# Predictions of a model fitted to DFT for materials that may not exist (not simulated directly)

ML-r2SCAN with HSE06 band edges run on orthorhombic dicalcium germanide, zinc substitutional on germanium (Zn_Ge), at the defect's most favorable μ limit (remark: further charges may be stable) finished: defect formation energy with E_F halfway between the VBM and CBM = 0.68 eV
an ML model of the study of a defect (r2SCAN, against HSE06's band edges) run on La7MoP21N44 [Amm2], Pt on La's site (remark: further charges may be stable) finished: E_f(defect) at E_F = (E_V + E_C)/2 for the most favorable chemical potentials = 3.86 eV
ML-r2SCAN with HSE06 band edges run on hexagonal Sr3Ta6Si4O26 [P-62m, #189], rubidium substitutional on strontium (Rb_Sr), at the defect's most favorable μ limit (remark: further charges may be stable) finished: defect formation energy with E_F halfway between the VBM and CBM = 0.47 eV
ML-r2SCAN with HSE06 band edges run on Mg2SiO4 [Pnma], Li on Mg's site, in the growth that favours it most (remark: further charges may be stable) finished: defect formation energy with E_F halfway between the VBM and CBM = -0.09 eV
ML-r2SCAN with HSE06 band edges run on monoclinic strontium molybdate [P21/c, #14], fluorine substitutional on oxygen (F_O), at the defect's most favorable μ limit (remark: further charges may be stable) finished: defect formation energy with E_F halfway between the VBM and CBM = 0.19 eV
an ML model of the study of a defect (r2SCAN, against HSE06's band edges) run on Na2Mn2Al3InSb6 [P-43m], Mg on Al's site (remark: further charges may be stable) finished: E_f(defect) at E_F = (E_V + E_C)/2 for the most favorable chemical potentials = 0.26 eV
ML-r2SCAN with HSE06 band edges run on CrH16C16N6 [P-3], N on H's site, in the growth that favours it most (remark: further charges may be stable) finished: defect formation energy with E_F halfway between the VBM and CBM = 0.82 eV
ML-r2SCAN with HSE06 band edges run on beta-beryllia, interstitial boron (B_i), at the defect's most favorable μ limit (remark: further charges may be stable) finished: defect formation energy with E_F halfway between the VBM and CBM = 6.83 eV
ML-r2SCAN with HSE06 band edges run on tetragonal SrCuTeF [P4/nmm, #129], iodine substitutional on tellurium (I_Te), at the defect's most favorable μ limit (remark: further charges may be stable) finished: defect formation energy with E_F halfway between the VBM and CBM = 1.84 eV
an ML model of the study of a defect (r2SCAN, against HSE06's band edges, with one trapped carrier's self-interaction removed) run on monoclinic MgAl4HfN6 [Cm, #8], vacancy on the hafnium sublattice (V_Hf) (remark: further charges may be stable) finished: E_f(defect) at E_F = (E_V + E_C)/2 for the most favorable chemical potentials = 7.37 eV
ML-r2SCAN with HSE06 band edges run on monoclinic Cu3GaAl2Se6 [C2, #5], strontium substitutional on selenium (Sr_Se), at the defect's most favorable μ limit (remark: further charges may be stable) finished: defect formation energy with E_F halfway between the VBM and CBM = 3.68 eV
an ML model of the study of a defect (r2SCAN+rVV10, against HSE06's band edges) run on orthorhombic Sr3Hf2O7 [Ccce, #68], interstitial fluorine (F_i) (remark: further charges may be stable) finished: E_f(defect) at E_F = (E_V + E_C)/2 for the most favorable chemical potentials = 0.26 eV
ML-r2SCAN+rVV10 with HSE06 band edges run on Cu3TaSe2S2 [F-43m], Se vacancy, in the growth that favours it most (remark: further charges may be stable) finished: defect formation energy with E_F halfway between the VBM and CBM = 3.17 eV
ML-r2SCAN with HSE06 band edges run on monoclinic gallium niobate [C2/c, #15], vacancy on the oxygen sublattice (V_O), at the defect's most favorable μ limit (remark: further charges may be stable) finished: defect formation energy with E_F halfway between the VBM and CBM = 0.25 eV
ML-r2SCAN with HSE06 band edges run on monoclinic indium sulphide [Cc, #9], indium on the sulfur site (In_S), at the defect's most favorable μ limit (remark: further charges may be stable) finished: defect formation energy with E_F halfway between the VBM and CBM = 0.95 eV
ML-r2SCAN+rVV10 with HSE06 band edges run on orthorhombic hafnium trisulfide [Cmcm, #63], oxygen substitutional on sulfur (O_S), at the defect's most favorable μ limit (remark: further charges may be stable) finished: defect formation energy with E_F halfway between the VBM and CBM = 1.41 eV